Machine-learning estimates, not calculations

monoclinic HfO2, nearest-neighbor pair of substitutional rhenium on the hafnium sublattice and a magnesium atom occupying a hafnium site by estimated HSE06 → pair binding energy (Mg_Hf(0) + Re_Hf(+3) → Mg_Hf–Re_Hf(+3)) 0.27 eV